Formula; Symmetry; Theory; Highest phonon frequency [cm-1]
CdMgSi2P4; No. 82; ML-r²SCAN; 513